Crystal; Symmetry; Theory; Result
GaIn2Sb3; I-4m2, #119; ML-r2SCAN+SOC; SOC-induced valence-band spin splitting 0.04 meV
Sc2C2O7; P21/c, #14; ML-HSE06; predicted smallest direct band-gap energy Eg,dir 5.93 eV
TcZr7N8; Fm-3m, #225; ML-PBEsol; elastic modulus 401 GPa
C10H6BrClO2; I41/amd; ML-r2SCAN+rVV10; average sound velocity 1.89 km s⁻¹
Pd4Sr5S; P-4m2, #115; ML-r2SCAN; crystallographic density Dx 5.46 g cm⁻³
OV3Co4; R-3m, #166; ML-r2SCAN; interband contribution to ε2 at 0.75 eV 42.6
RhCrLaO6; C2, #5; ML-r2SCAN+U; hole eff. mass (c direction) 4.7 m_0
Al2Cu3Si; P4/mmm, #123; ML-r2SCAN; V/N 12.9 Å³/atom
SnNa2Se3; C2/m, #12; ML-r2SCAN+rVV10 shifted to the HSE06 gap; refractive index extrapolated to infinite wavelength 2.62
dizinc pyrophosphate (Zn2P2O7); C2/m, #12; ML-HSE06; birefringence Δn 0.032
Sr4N2AtF; P-1, #2; ML-r2SCAN+rVV10 shifted to the HSE06 gap; lowest photon energy with direct absorption coefficient α_dir ≥ 1 μm⁻¹ 2.41 eV
Na3AgO2(001) (Ibam) covered by WN(10-12) (P-6m2); -; ML-r2SCAN+rVV10; minimum distance across the interface d_min 1.84 Å